Q: What does ML-r2SCAN+rVV10 shifted to the HSE06 gap give for Pu2H2Br3I (space group P3m1)?
A: The n(589 nm) is 2.12.

Q: What does ML-r2SCAN shifted to the HSE06 gap give for B2P2H10 (space group P1)?
A: The n(589 nm) is 1.71.

Task: estimate the ML-r2SCAN+rVV10 shifted to the HSE06 gap result for CsRb2MgCl5 (space group Immm).
Answer: n(589 nm) 1.64

Task: estimate the ML-r2SCAN+rVV10 shifted to the HSE06 gap result for Y6FeAt10 (space group P-1).
Answer: n(589 nm) 2.82

Q: What does ML-r2SCAN+rVV10 shifted to the HSE06 gap give for C6H3O2NCl2 (space group P-1)?
A: The n(589 nm) is 1.95.

Q: What does ML-r2SCAN shifted to the HSE06 gap give for RbPdO2 (space group Cmcm)?
A: The n(589 nm) is 2.02.

Q: What does ML-r2SCAN shifted to the HSE06 gap give for TlIn3S5 (space group C2/m)?
A: The n(589 nm) is 2.82.

Task: estimate the ML-r2SCAN shifted to the HSE06 gap result for BaH2 (space group Pnma).
Answer: n(589 nm) 2.05

Q: What does ML-r2SCAN shifted to the HSE06 gap give for TmAcSc2O6 (space group Pmc21)?
A: The n(589 nm) is 2.05.

Q: What does ML-r2SCAN shifted to the HSE06 gap give for Ca2MgMoS6 (space group C2/m)?
A: The n(589 nm) is 3.48.

Q: What does ML-r2SCAN shifted to the HSE06 gap give for CsKSeO4 (space group F-43m)?
A: The n(589 nm) is 1.59.

Q: What does ML-r2SCAN shifted to the HSE06 gap give for PrGdCrN4 (space group P21/m)?
A: The n(589 nm) is 2.94.

Q: What does ML-r2SCAN shifted to the HSE06 gap give for BaWO3(SeO3) (space group P21/c)?
A: The n(589 nm) is 2.02.

Q: What does ML-r2SCAN+U shifted to the HSE06 gap give for SrCrReO6 (space group P312)?
A: The n(589 nm) is 2.33.

Q: What does ML-r2SCAN+rVV10 shifted to the HSE06 gap give for BaCaNiF6 (space group P-31c)?
A: The n(589 nm) is 1.46.

Q: What does ML-r2SCAN shifted to the HSE06 gap give for Ba5MnP4 (space group Cm)?
A: The n(589 nm) is 3.41.